{"compound": "glassy Hf16.8Al15.1Ti3.9O64.2", "method": "ML-r2SCAN+rVV10", "remark": "a learned potential made the glass", "average number of nearest neighbors per cation": 5.60}
{"compound": "BaEuGa4O8", "space_group": "Imm2, no. 44", "method": "ML-r2SCAN", "average interband dielectric loss factor ε″ over the 800–2500 nm band": 1.3}